Estimates, from a fitted model

Columns: ML-estimated thermal conductivity λ [W m⁻¹ K⁻¹]; ML-estimated Debye temperature θ_D [kelvin]; ML-estimated highest optical mode frequency [cm⁻¹]; ML-estimated enthalpy of formation [eV per atom]
Cu6PClO5 is 1.1, 280, 910, -1.08
CeTeAsS2 is 0.74, 220, 320, -1.20
CaMgGe2O6 is 5.4, 520, 880, -2.60
Ca1.8Sr0.2Nb2O7 is 1.4, 500, 880, -3.17
Nd3Al5O12 is 8, 630, 860, -3.62
NiYAs is 9, 330, 230, -1.11
Zn3In3K2Br3O7 is 2.1, 240, 720, -1.75
NaTl2I3 is 0.28, 110, 120, -0.87
P5Cu is 5.9, 430, 500, -0.12
Mg2Ge0.77Si0.23 is 3.9, 500, 280, -0.34
Zn2Ge is 21, 320, 190, -0.04
Ga2SrGeSe6 is 0.70, 220, 310, -0.97
Re3Ta4Ti is 42, 310, 240, -0.38
TbTlS2 (R-3m, no. 166) is 1.3, 210, 250, -1.67
RbS0.02Te0.98 is 0.71, 140, 190, -0.98
H3ScCl6 is 1.7, 200, 1700, -1.42
FeGd3O6 is 3.6, 400, 660, -3.30
AsSe4Tl3 is 0.34, 110, 270, -0.26
Sc0.16Yb1.84Si2O7 is 4.3, 500, 1000, -3.49
Fe3Si2Te6 is 1.9, 180, 470, -0.21
PdCuNa3F7 is 1.7, 340, 570, -2.34
PRuO is 18, 630, 690, -1.27
HfP2Pd2 is 14, 270, 440, -0.86
Ag3AlS4 is 2.5, 200, 460, -0.48
P-421m KPd3 is 31, 230, 230, -0.06
Ba0.56La0.001F2.44 is 1.3, 220, 620, -2.40
Al0.16In0.84As is 6.7, 250, 340, -0.34
LiGd0.8Lu0.2F4 is 3.6, 360, 500, -4.01
P21/m GeP7Pd3 is 6.4, 390, 470, -0.35
SnIn2O4 is 3.1, 300, 640, -1.76
KY0.7Lu0.3F4 is 2.7, 330, 450, -4.02
Zn0.55Mg0.45Se is 4.4, 260, 310, -1.15